# Surrogate-model predictions for possibly hypothetical materials (not first-principles results)

* K2PbS3SeTh (space group P2/m, No. 10): ML-r2SCAN+rVV10 mean electron mass 0.8 electron masses
* Al2ScF9 (space group P-3m1), (01-11) surface, from the bulk band edges: ML-HSE06 ionization potential 12.1 eV